At the ML model of the study of adsorption in HSE06 (starting from r2SCAN's structures) level, the (20-1) face of Nb2NiO6 (No. 12) shows an E_ads of OH (HSE06) of 1.95 eV.

At the ML model of the study of adsorption in HSE06 (starting from r2SCAN+rVV10's structures) level, the (0001) face of SnZnAg2Te4 (No. 162) shows a HSE06 adsorption energy of S of 0.70 eV.

According to ML-BEEF-vdW, on RPBE's structures, the (0001) face of Ga3Se8Sr (No. 156) has an OH adsorption energy (BEEF-vdW) of 0.73 eV.

According to ML-DFT (r2SCAN), the (12-32) face of Nb3Ta11Te8Se16 (No. 146) has a r²SCAN adsorption energy of CH3 of -0.07 eV.